ML-r2SCAN predicts that Ti₄In (Immm, no. 71) has a formation energy of -0.1 eV per atom. ML-HSE06 with spin–orbit coupling predicts that In₀.₃₁₂₅Ga₀.₆₈₇₅As₀.₀₆₂₅Sb₀.₉₃₇₅/Hg₀.₃₁₂₅Cd₀.₆₈₇₅S₀.₃₁₂₅Se₀.₆₈₇₅ grown on In₀.₃₇₅Al₀.₆₂₅Sb(001) (remark: this method failed a lab check) has an electron barrier from the first layer into the second of -0.5 eV. ML-r2SCAN+rVV10 with HSE06 band edges predicts that monoclinic NiWO₄ (120)/orthorhombic TlF₃ (101) has a valence offset (film less substrate) of 2.4 eV. ML-HSE06 gives Cl on O's site in Sr2PO3F (Pnma) (remark: further charges may be stable) a transition level above valence band (+1/0) of 2.7 eV. ML-r2SCAN predicts that ZrAuZn5 (P4/mmm) has a plasma frequency of 5.0 eV. ML-r2SCAN gives Sr4TiIn7Cu4Rh2 (Pnma) a formation energy of -0.4 eV per atom. ML-r2SCAN predicts that Zn₂TaMg (P4/mmm, no. 123) has an estimated band gap of 0.0 eV. ML-r2SCAN+rVV10 gives an isolated Cr solute atom in bismuth (R3̄m, no. 166) a heat of solution from its element of 1.6 eV. ML-r2SCAN predicts that GaRhLiSc (F4̄3m, no. 216) has an estimated band gap of 0.0 eV. ML-r2SCAN+rVV10 gives a cubic HfC (100)/monoclinic BeP₂ (110) stack (remark: this method failed a lab check) a work of separation of 1.3 J/m². ML-r2SCAN+rVV10 with HSE06 band edges predicts that cubic CaF₂ (110)/tetragonal ZnP₂ (001) has a valence offset (film less substrate) of -4.9 eV. ML-r2SCAN+U and HSE06 predicts that Zn2SrTa2O8 (C2/c) has a static dielectric constant of 14.